1L PtSe2 contacted by VN (100); ML-r²SCAN+rVV10 with HSE06 band edges (remark: this method failed a lab check); Schottky barrier Φn: 0.52 eV
TiRu2Ga2 (P4/mbm); ML-DFT (r2SCAN); free-carrier plasma frequency: 3.16 eV